## La2Ir7Al12 (P-6), (11-20) surface
ML-r²SCAN results
r2SCAN E_ad(NH3): -1.16 eV

## (001) ZrTiIr surface (Imma)
ML-RPBE results
RPBE adsorption energy of H: -0.85 eV

## (103) CrCoF2 surface (I4/mmm)
ML-RPBE results
RPBE adsorption energy of H: -0.03 eV

## (110) alpha-Ta surface
ML-RPBE results
RPBE adsorption energy of H: -0.85 eV

## Cd2SnSiN4 (Pmn21), (010) surface
ML-r²SCAN results
r2SCAN E_ad(OOH): 3.54 eV

## (001) YCuBi2 surface (P4/nmm)
ML-RPBE results
E_ads of HCOO (RPBE): -2.18 eV

## (02-21) Y2RhAl3 surface (R-3m)
ML-RPBE results
RPBE adsorption energy of C: 1.92 eV

## (10-1) Na2Cu2S3 surface (C2/m)
ML-RPBE results
E_ads of CO (RPBE): -0.29 eV

## (001) Ru5B2P surface (I4/mcm)
an ML model of the study of adsorption in HSE06 (starting from r2SCAN's structures) results
hydrogen adsorption energy calculated with the HSE06 hybrid functional: -0.67 eV

## (0001) BiGdCu2As2 surface (P-3m1)
ML-r²SCAN results
meta-GGA (r2SCAN) adsorption energy for *F: -0.54 eV

## (0001) Cu2Zr3N5 surface (P63/mmc)
ML-r²SCAN results
meta-GGA (r2SCAN) adsorption energy for *H: -0.98 eV

## (113) ScPd12Pb3 surface (P4/mmm)
ML-r²SCAN results
meta-GGA (r2SCAN) adsorption energy for *S: -1.99 eV

## Ir3GaAs2 (P21/m), (001) surface
ML-RPBE results
RPBE adsorption energy of O: 1.01 eV

## (01-18) ordered Hf0.25Zr0.75C surface (R-3m)
ML-RPBE results
RPBE adsorption energy of H: -0.56 eV

## TaNi2 (Cmcm), (001) surface
an ML model of the study of adsorption in HSE06+D4 (starting from r2SCAN's structures) results
energy of adsorption of hydrogen from D4-corrected HSE06: -0.95 eV

## (001) Y2Pt3P surface (Fmmm)
ML-RPBE results
E_ads of CO (RPBE): -1.18 eV